Values estimated by a neural network for possibly hypothetical materials (not calculations):

With ML-DFT (r2SCAN), we obtain for TaV on amorphous ZrO2 (remark: a learned potential made the glass) an unrelaxed work of adhesion of 3.86 J/m2.
With ML-DFT (r2SCAN), we obtain for Pd in Mo at 400 K a ΔG_seg at grain boundaries of -1.21 eV.